Surrogate-model predictions

film of PtSi (101) on PtGe (101) by estimated r²SCAN+rVV10 -> work of separation 3.19 J/m²
film of Sr (0001) on CaMg2Sb2 (0001) by estimated r²SCAN+rVV10 (remark: this method failed a lab check: work of separation) -> work of separation 0.87 J/m²
P-43m Cu3VS4(100) on P4/nmm SnO(001) by estimated r²SCAN+rVV10 -> work of separation 0.73 J/m²
P63/mmc Ti2GaC(0001) on R-3m RbTmS2(0001) by estimated r²SCAN+rVV10 (remark: this method failed a lab check: work of separation) -> work of separation 0.4 J/m²
film of Ta2C (01-11) on SnS2 (0001) by estimated r²SCAN+rVV10 (remark: this method failed a lab check: work of separation) -> work of separation 2.48 J/m²
film of SrPd5 (11-21) on ThIr5 (0001) by estimated r²SCAN+rVV10 -> work of separation 4.04 J/m²
film of PtP2 (110) on perovskite CaSnO3 (001) by estimated r²SCAN+rVV10 -> work of separation 1.69 J/m²
film of TlF (100) on AlN (10-10) by estimated r²SCAN+rVV10 -> work of separation 0.56 J/m²
film of In (001) on NiSi2 (111) by estimated r²SCAN+rVV10 -> work of separation 1.43 J/m²
film of TaTe2 (20-1) on CdTe (110) by estimated r²SCAN+rVV10 (remark: this method failed a lab check: work of separation) -> work of separation 0.24 J/m²
P6/mmm LaCu2(10-10) on P21/m ZrTe3(001) by estimated r²SCAN+rVV10 -> work of separation 1.77 J/m²
rhenium trioxide-structured ReO3 (110) with a Cr (110) overlayer by estimated r²SCAN+rVV10 (remark: this method has passed no lab check, and failed one on pairs that react) -> work of separation 2.44 J/m²